Surrogate-model predictions

Formula & Theory & Remark & Work of separation W$_{sep}$ [J m-2] \\
\hline
Pm$\bar{3}$n V$_3$Si (111)/Fm$\bar{3}$m Li$_2$S (111) junction & ML-r²SCAN+rVV10 & this method failed a lab check: work of separation & 1.63 \\
V (110) bonded to lithium metasilicate-type Li$_2$SiO$_3$ (100) & ML-r²SCAN+rVV10 & this method failed a lab check: a work of adhesion's change between two substrates & 0.89 \\
P6/mmm ScB$_2$ (10$\bar{1}$1)/P$\bar{4}$3m Cu$_3$VS$_4$ (110) junction & ML-r²SCAN+rVV10 & this method failed a lab check: work of separation & 1.92 \\
Pm$\bar{3}$m ThTe (111)/C2/m TaTe$_2$ (20$\bar{1}$) junction & ML-r²SCAN+rVV10 & - & 1.75 \\